- Zn2HfO4 in Pbcn: ML-HSE06 clamped-ion dielectric permittivity ε(∞) 3.8
- ZrO2 covered by Pt3Cd: ML-r2SCAN (remark: a learned potential made the glass; this method failed a lab check) EWF 4.7 eV
- CsNa8Ag3Rh4O16 in P4mm: ML-HSE06 estimated band-gap energy 0.4 eV
- a-Si0.75Sr0.25OxNy (N/(N+O) = 0.29): an ML model of a learned potential density 3.1 g/cm³